Surrogate-model predictions for real and hypothetical materials:

lead titanate–CaHf0.25Sn0.75O3 heterointerface grown on SrZr0.25Ti0.75O3(001) by an ML model of a dielectric-dependent hybrid with spin–orbit coupling (remark: this method failed a lab check) -> electron barrier from the first layer into the second 1.52 eV
lanthanum scandate–LaSc0.75Y0.25O3 heterointerface grown on PbHf0.75Ti0.25O3(001) by an ML model of a dielectric-dependent hybrid with spin–orbit coupling (remark: this method failed a lab check) -> electron barrier from the first layer into the second 0.15 eV
lanthanum lutetium oxide–La0.5Bi0.5ScO3 heterointerface grown on LaLuO3(001) by an ML model of a dielectric-dependent hybrid with spin–orbit coupling (remark: this method failed a lab check) -> electron barrier from the first layer into the second -2.56 eV
lanthanum lutetium oxide–Sr0.5Pb0.5TiO3 heterointerface grown on SrTiO3(001) by an ML model of a dielectric-dependent hybrid with spin–orbit coupling (remark: this method failed a lab check) -> electron barrier from the first layer into the second -3.46 eV
Ba0.5Sr0.5Sn0.5Ge0.5O3–BiAl0.5Ga0.5O3 heterointerface grown on Sr0.5Ca0.5SnO3(001) by an ML model of a dielectric-dependent hybrid with spin–orbit coupling (remark: this method failed a lab check) -> electron barrier from the first layer into the second 1.27 eV
β-AlGaO3–β-AlIn0.25Ga0.75O3 heterointerface grown on β-Ga2O3(010) by an ML model of a dielectric-dependent hybrid with spin–orbit coupling (remark: this method failed a lab check) -> electron barrier from the first layer into the second -0.47 eV
β-Ga2O3–β-Al0.5In0.5GaO3 heterointerface grown on β-Al0.5Sc1.5O3(−201) by an ML model of a dielectric-dependent hybrid with spin–orbit coupling (remark: this method failed a lab check) -> electron barrier from the first layer into the second 0.05 eV
β-Al1.25Ga0.75O3–β-Al0.75Ga1.25O3 heterointerface grown on β-AlIn0.25Ga0.75O3(001) by an ML model of a dielectric-dependent hybrid with spin–orbit coupling (remark: this method failed a lab check) -> electron barrier from the first layer into the second -0.49 eV
Ca0.5Pb0.5TiO3–yttrium orthoaluminate heterointerface grown on Sr0.5Pb0.5TiO3(001) by an ML model of a dielectric-dependent hybrid with spin–orbit coupling (remark: this method failed a lab check) -> electron barrier from the first layer into the second 3.18 eV
β-AlGaO3–β-Al2O3 heterointerface grown on β-Al0.5In0.25Ga1.25O3(−201) by an ML model of a dielectric-dependent hybrid with spin–orbit coupling (remark: this method failed a lab check) -> electron barrier from the first layer into the second 0.88 eV
Sr0.5Pb0.5SnO3/KTaO3 on SrZr0.5Sn0.5O3(001) by an ML model of a dielectric-dependent hybrid with spin–orbit coupling (remark: this method failed a lab check) -> electron barrier from the first layer into the second -0.03 eV
β-Ga2O3–β-Al1.25Ga0.75O3 heterointerface grown on β-Al0.5Ga1.5O3(010) by an ML model of a dielectric-dependent hybrid with spin–orbit coupling (remark: this method failed a lab check) -> electron barrier from the first layer into the second 1.33 eV
La0.5Bi0.5Al0.25Sc0.75O3–YGaO3 heterointerface grown on Sr0.5Pb0.5Zr0.25Sn0.75O3(001) by an ML model of a dielectric-dependent hybrid with spin–orbit coupling (remark: this method failed a lab check) -> electron barrier from the first layer into the second 0.94 eV
β-Al1.25In0.25Ga0.5O3/β-Al0.75Ga1.25O3 on β-AlIn0.25Ga0.75O3(001) by an ML model of a dielectric-dependent hybrid with spin–orbit coupling (remark: this method failed a lab check) -> electron barrier from the first layer into the second -0.01 eV
silver niobate–Ba0.5Pb0.5HfO3 heterointerface grown on PrScO3(001) by an ML model of a dielectric-dependent hybrid with spin–orbit coupling (remark: this method failed a lab check) -> electron barrier from the first layer into the second 1.59 eV
PbZr0.25Ge0.75O3–lead metastannate heterointerface grown on SrTiO3(001) by an ML model of a dielectric-dependent hybrid with spin–orbit coupling (remark: this method failed a lab check) -> electron barrier from the first layer into the second -0.18 eV